Machine-learning estimates for real and hypothetical materials (not calculations).

compound; symmetry; functional; remark; result
H2Se4O9; Pccm, no. 49; ML-r2SCAN, quasi-harmonic to first order; -; average linear CTE at 300 K (r2SCAN) 22.4 10⁻⁶/K
Mg4Ga10Pt5Rh12Au3; Cmc21, no. 36; ML-r2SCAN; -; intrinsic resistivity at 300 K 19.0 micro-ohm cm
amorphous Al15.1B15.1Si14.2O19.5N36.1; -; ML-r2SCAN+rVV10; a learned potential made the glass; Young's modulus E 172 GPa
amorphous Hf-Si-Al-Ti-O (cation ratio Hf:Si:Al:Ti = 55:25:13:7); -; ML-r2SCAN+rVV10; a learned potential made the glass; E_form -3.42 eV per atom